# Neural-network predictions for real and hypothetical materials (not first-principles results)

Al0.1875Ga0.8125As0.375Sb0.625/AlSb heterostructure (substrate: GaP0.1875Sb0.8125(001)) | ML-HSE06+SOC (remark: this method failed a lab check) | valence-band offset (Al0.1875Ga0.8125As0.375Sb0.625 minus AlSb): 0.08 eV